formula & functional & remark & work of separation [J/m²] \\
\hline
monoclinic GdNbO4 (22-1) covered by α-Ta (110) & ML-r²SCAN+rVV10 & this method failed a lab check & 2.16 \\
cubic LaTe (100) covered by orthorhombic GeS (100) & ML-r²SCAN+rVV10 & this method failed a lab check & 0.82 \\